# ML estimates (not calculations)

Task: estimate the ML-r2SCAN shifted to the HSE06 gap + spin-orbit coupling result for triclinic CaBiO5P [P-1].
Answer: birefringence at 589 nm 0.083

Task: estimate the ML-r2SCAN shifted to the HSE06 gap result for monoclinic PtGdF7 [P2_1/c].
Answer: birefringence at 589 nm 0.0167

Task: estimate the ML-r2SCAN shifted to the HSE06 gap + spin-orbit coupling result for tetragonal PbTlCsCl4 [P-42c].
Answer: birefringence at 589 nm 0.056

Q: What does ML-r2SCAN+rVV10 shifted to the HSE06 gap give for orthorhombic SF4 [Ama2]?
A: The birefringence at 589 nm is 0.135.

Task: estimate the ML-r2SCAN+rVV10 shifted to the HSE06 gap result for monoclinic FrSbBr6 [C2/m].
Answer: birefringence at 589 nm 0.153

Q: What does ML-r2SCAN+U shifted to the HSE06 gap give for MnCr2O8 [Pnnm]?
A: The birefringence at 589 nm is 0.116.

Q: What does ML-r2SCAN+rVV10 shifted to the HSE06 gap give for Na2ReSb2I5Cl11 [Cmc21]?
A: The birefringence at 589 nm is 0.31.

Task: estimate the ML-r2SCAN shifted to the HSE06 gap result for orthorhombic Sm2SiO4Se [Pbcm].
Answer: birefringence at 589 nm 0.041

Task: estimate the ML-r2SCAN+U shifted to the HSE06 gap result for trigonal Mn4C2S6O25 [P-3].
Answer: birefringence at 589 nm 0.0218

Q: What does ML-r2SCAN+rVV10 shifted to the HSE06 gap give for orthorhombic ZnRbBr3 [Cmc2_1]?
A: The birefringence at 589 nm is 0.039.

Q: What does ML-r2SCAN+rVV10 shifted to the HSE06 gap give for triclinic C4H12FeN10Al4 [P-1]?
A: The birefringence at 589 nm is 0.081.

Q: What does ML-r2SCAN+U+rVV10 shifted to the HSE06 gap give for trigonal C5H11MnNiO6 [P31m]?
A: The birefringence at 589 nm is 0.025.